A fitted model's guesses (not first-principles results):

[ML-r2SCAN] triclinic Ba4 O8 Ru1 Ti1 [P1̄]: electronic permittivity by r2SCAN = 5.40
[ML-r2SCAN] orthorhombic Ag2 K1 O3 Se1 V1 [Ama2]: electronic permittivity by r2SCAN = 4.62
[ML-HSE06] Na8N2Se [I41md]: electronic permittivity = 4.50
[ML-r2SCAN+U and HSE06] SmHP4O12 [P-1]: electronic permittivity = 2.52
[ML-r2SCAN] orthorhombic As4 F12 P2 [Pmn2₁]: electronic permittivity by r2SCAN = 2.49
[ML-HSE06] cubic Ba2 Cr3 O18 P3 Sr4 [Fm3̄m]: electronic permittivity = 3.88
[ML-HSE06] RbZn2(CoO3)Br2 [R32]: electronic permittivity = 3.03
[ML-HSE06] monoclinic O5 Sc3 [P2₁/c]: electronic permittivity = 4.26
[ML-r2SCANh] rhombohedral Ce2 O10 U1 Y2 [R3̄m]: electronic permittivity = 5.33
[ML-r2SCAN and r2SCAN+rVV10] Hg2PBr2 [C2/m]: electronic permittivity = 6.82
[ML-HSE06] monoclinic Dy1 O3 Y1 [C2]: electronic permittivity = 3.56
[ML-r2SCAN] rhombohedral Ca3 O9 Sc4 [R3]: electronic permittivity by r2SCAN = 4.04
[ML-r2SCAN] monoclinic Ca2 O6 Ru1 Sc1 [P2₁/c]: electronic permittivity by r2SCAN = 5.98
[ML-r2SCAN+U and HSE06] trigonal Cr1 Cu1 F6 Sr1 [P3̄1c]: electronic permittivity = 2.35
[ML-r2SCAN] TlAlO2 [I4/mcm]: electronic permittivity = 5.08
[ML-r2SCAN+U and HSE06] triclinic N8 O6 P6 Sr3 [P1]: electronic permittivity = 3.33
[ML-r2SCAN and r2SCAN+rVV10] orthorhombic Ca1 H14 N2 Ru2 [Pbcn]: electronic permittivity = 3.77
[ML-r2SCAN] Cu2MnSb2S5 [Cm]: electronic permittivity = 10.6
[ML-r2SCAN] Sc4Se3SF4 [Cc]: electronic permittivity by r2SCAN = 5.95
[ML-r2SCAN] tetragonal B1 Ge3 Na1 O8 [I4₁/a]: electronic permittivity = 2.99
[ML-r2SCAN and HSE06] monoclinic Al1 F5 Pd1 [C2/c]: electronic permittivity = 2.35
[ML-r2SCAN] Na3GaSe3 [P21/c]: electronic permittivity by r2SCAN = 4.26
[ML-r2SCAN] Cs2GaP3O10 [P21/c]: electronic permittivity = 2.45
[ML-r2SCAN+U] K5U4Mn6O24 [C2/c]: electronic permittivity = 5.17